Calculated results with some random noise added

Q: What does approximate HSE06 give for P replacing a Si atom beside B in place of one C atom in 4H-SiC?
A: The CBM-referenced depth of ε(+1/0) is 2.63 eV.

Task: estimate the approximate HSE06 result for C on N's site next to Mg on Ga's site in wurtzite GaN.
Answer: binding energy (positive if they attract) (Fermi level at the conduction band's bottom) -1.25 eV

Task: estimate the approximate r2SCAN result for the +3 state of Al interstitial in HfO2 (polar orthorhombic) (remark: 1 of the search's elastic bands or relaxations gave no result, which could hide a lower path).
Answer: energy barrier for diffusion (excluding formation) (along [0 0 1]) 2.7 eV

Q: What does approximate r2SCAN give for La hopping via vacancies in AlN (space group P63mc) (wurtzite, on Al's site, paired with a vacancy of Al, charge -3)?
A: The hopping barrier for long-range diffusion (within the (0 0 1) plane) is 3.74 eV.

Task: estimate the approximate HSE06 result for one Ti atom in place of a host Zr atom directly beside the O interstitial in monoclinic ZrO2.
Answer: thermodynamic charge transition level (+2/+1) from the valence band 0.83 eV

Q: What does approximate HSE06 give for the nearest-neighbour configuration of a single Al atom replacing Si and an extra O atom between lattice sites in c-Si?
A: The binding energy (positive if they attract) (between neutral defects) is 0.22 eV.

Q: What does approximate HSE06 give for interstitial H with the Ca-on-Al substitution as its nearest neighbour in alpha-Al2O3 (space group R-3c)?
A: The binding energy in the neutral charge state is 5.91 eV.